Approximate values from a learned model for known or invented materials:

1. Tl2Be3Br8 [C2/m]: ML-r2SCAN+rVV10 hole mass 1.74 m_e
2. PdCsLi2Br6 [P-1, triclinic]: ML-r2SCAN+rVV10 hole mass 3.4 m_e
3. Mn3MgLi2O8 [P4332, cubic]: ML-r2SCAN+U hole mass 9.7 m_e
4. Sn2As2Se5 [P-3m1]: ML-r2SCAN+rVV10 hole mass 0.251 m_e
5. magnesium dichromate [P21, monoclinic]: ML-r²SCAN hole mass 14.8 m_e
6. Pb2Sn3Ti4Sr3O18 [Fm-3m, cubic]: ML-r²SCAN hole mass 1.20 m_e
7. Rb3HPo [Pm-3m, cubic]: ML-r2SCAN+rVV10 hole mass 1.35 m_e
8. CaAcAgTe3 [P21/m]: ML-r2SCAN+rVV10 hole mass 0.70 m_e
9. zinc diarsenide [P43212, tetragonal]: ML-r²SCAN hole mass 0.70 m_e
10. LiHfO(AsO4) [C2/c]: ML-r²SCAN hole mass 2.49 m_e
11. Am2B9O3F19 [Pc, monoclinic]: ML-r²SCAN hole mass 44 m_e
12. AgLaGe2S6 [C2/c, monoclinic]: ML-r²SCAN hole mass 1.60 m_e